Surrogate-model predictions

formula  functional  remark  work of separation (WoS) [J m⁻²]
I4/mmm MoSi2(110) on P63mc ZnS(0001)A  ML-r2SCAN+rVV10  this method failed a lab check: work of separation  1.27
MgNb2O6 (100) covered by Ni2Ge (001)  ML-r2SCAN+rVV10  this method failed a lab check: work of separation  1.41